Machine-learning estimates, not calculations

* P-3m1 Ac2O3(0001) on I4/mmm Ba2ZnN2(110): ML-r²SCAN+rVV10 separation work 1 J m-2
* MoSi2(001)/HfB2(0001): ML-r²SCAN+rVV10 separation work 4.9 J m-2